Y2Pt4PdGa3 (P-4m2) was studied in ML-r²SCAN, where its cohesive energy of the solid equals 5.35 eV/atom.
Within ML-r²SCAN+rVV10, monoclinic BiInSe2 (C2, #5) is found to have a cohesive energy of the solid of 3.10 eV/atom.
tetragonal Bi10In3K2Se20 (I-4m2, #119) was studied in ML-r²SCAN, where its cohesive energy of the solid equals 2.93 eV/atom.
tetragonal Ag3Hf2Li (P4/mmm, #123) was studied in ML-r²SCAN, where its cohesive energy of the solid equals 3.80 eV/atom.
triclinic C10H9BrN4OS (P-1, #2) was studied in ML-r²SCAN+rVV10, where its cohesive energy of the solid equals 4.83 eV/atom.
Within ML-r²SCAN, Y2RuZn3 (Cm) is found to have a cohesive energy of the solid of 3.52 eV/atom.
Within ML-r²SCAN, orthorhombic O2SbV (Cmmm, #65) is found to have a cohesive energy of the solid of 4.98 eV/atom.
Within ML-r²SCAN+rVV10, monoclinic AlRb3Se3 (C2/m, #12) is found to have a cohesive energy of the solid of 3.42 eV/atom.
Within ML-r²SCAN, trigonal Ca4Cu2RhZn (P3, #143) is found to have a cohesive energy of the solid of 3.10 eV/atom.
Within ML-r²SCAN, rhombohedral GeSc2Te4 (R-3m, #166) is found to have a cohesive energy of the solid of 3.97 eV/atom.
HfIr4Ga (F-43m) was studied in ML-r²SCAN, where its cohesive energy of the solid equals 6.72 eV/atom.
rhombohedral AgCu2Mg4Rh (R-3m, #166) was studied in ML-r²SCAN, where its cohesive energy of the solid equals 3.06 eV/atom.
trigonal As2CdGe2La14Ni (P3m1, #156) was studied in ML-r²SCAN+rVV10, where its cohesive energy of the solid equals 4.57 eV/atom.
Within ML-r²SCAN, Rb8Mg2Sn3Ge2Pb (P1) is found to have a cohesive energy of the solid of 2.10 eV/atom.
Within ML-r²SCAN, tetragonal Rh2S2TeV (P-4m2, #115) is found to have a cohesive energy of the solid of 4.58 eV/atom.
Within ML-r²SCAN, orthorhombic MoS3Ti2 (Immm, #71) is found to have a cohesive energy of the solid of 5.15 eV/atom.